formula & method & remark & result \\
\hline
amorphous Si–Sb–Se (7 at.% Si, 29 at.% Sb and 64 at.% Se) & ML-HSE06 & a learned potential made the glass & estimated E_gap (excl. tail states) 1.99 eV \\
amorphous Y59Ga28Sb13 oxide & ML-HSE06 & a learned potential made the glass & estimated energy gap including band tails 4.48 eV \\
amorphous Si0.59La0.25Sc0.16Ox & ML-r2SCAN & a learned potential made the glass & estimated energy gap including band tails 4.49 eV \\
amorphous Si-Sr-Ta-O-N (cation ratio Si:Sr:Ta = 48:34:18, N/(N+O) = 0.23) & ML-HSE06 & a learned potential made the glass & estimated energy gap including band tails 4.01 eV \\
amorphous Te32Ga27Se41 & ML-r²SCAN+D3 & a learned potential made the glass & estimated E_gap (excl. tail states) 1.28 eV \\
amorphous Ge32Ga20S33Se15 & ML-r²SCAN+D3 & a learned potential made the glass & estimated E_gap (excl. tail states) 1.66 eV \\
amorphous As–Sb–S (8 at.% As, 13 at.% Sb and 79 at.% S) & ML-HSE06 & a learned potential made the glass & estimated E_gap (excl. tail states) 2.34 eV \\
amorphous Ga–As–Se–S (12 at.% Ga, 37 at.% As, 21 at.% Se and 30 at.% S) & ML-HSE06 & a learned potential made the glass & estimated E_gap (excl. tail states) 2.13 eV \\
amorphous Si-Al-Y-O-N (cation ratio Si:Al:Y = 63:20:17, N/(N+O) = 0.22) & ML-HSE06 & a learned potential made the glass & estimated energy gap including band tails 4.73 eV \\
amorphous Si0.51La0.49Ox & ML-r2SCAN & a learned potential made the glass & estimated energy gap including band tails 4.54 eV \\
amorphous Al-Si-La-O-N (cation ratio Al:Si:La = 50:38:12, N/(N+O) = 0.13) & ML-r2SCAN & a learned potential made the glass & estimated energy gap including band tails 3.53 eV \\
amorphous La-Si-Ta-O-N (cation ratio La:Si:Ta = 36:36:28, N/(N+O) = 0.4) & ML-r2SCAN & a learned potential made the glass & estimated energy gap including band tails 2.83 eV \\
amorphous Ga–Ge–Sb–Te (18 at.% Ga, 69 at.% Ge, 3 at.% Sb and 10 at.% Te) & ML-r²SCAN+D3 & a learned potential made the glass & estimated E_gap (excl. tail states) 1.35 eV \\
amorphous Y0.36Al0.33Si0.31Ox & ML-r2SCAN & a learned potential made the glass & estimated energy gap including band tails 4.52 eV \\
amorphous Si93Yb7 oxide & ML-HSE06 & a learned potential made the glass & estimated energy gap including band tails 6.01 eV \\
amorphous Ga–Si–Te (2 at.% Ga, 6 at.% Si and 92 at.% Te) & ML-r²SCAN+D3 & a learned potential made the glass & estimated E_gap (excl. tail states) 0.89 eV \\